Estimates for ideal, clean interfaces

ML-estimated r²SCAN+rVV10 gives MnS(100)/Ca2ZnN2(001) a W_sep of 1.4 J/m².